Machine-learning estimates for materials that may not exist.

When F-43m GaAs(100) on a P2_1/m Ta2Se3(10-1) substrate, fit 2 is calculated with ML-r2SCAN+rVV10 (remark: this method failed a lab check), the interfacial work of separation is 0.54 J/m². We ran ML-r2SCAN with HSE06 band edges on a vacant Ni site (VNi) in C2H9Cl2NNiO4 [P2_1] (in the growth limit that most favours this defect) (remark: further charges may be stable) and found that its defect formation energy E^f for a mid-gap Fermi level is 1.27 eV. We ran ML-r2SCAN meta-GGA on InRh6Y5 [Immm] and found that its free-carrier plasma frequency is 3.41 eV. We ran ML-r2SCAN meta-GGA on Pt3Si/CdS(000-1) and found that its interfacial energy is 0.94 J/m².